Machine-learning estimates, not calculations

Sc2O3, interstitial Zr atom in charge state 0, bixbyite by surrogate HSE06 => activation energy for migration 1.95 eV
α-quartz SiO2, vacancy-mediated N_O (V_O partner) carrying total charge +3 by ML-estimated r2SCAN => migration barrier 3.33 eV
AlAs (space group F-43m), Ca migration by the vacancy mechanism, zinc-blende, on Al's site, paired with a vacancy of Al, charge -4 by ML-predicted r2SCAN => migration barrier 2.14 eV
zircon, ZrSiO4, S substituting O and migrating via a O vacancy in charge state 0 by surrogate r2SCAN => migration barrier 4.02 eV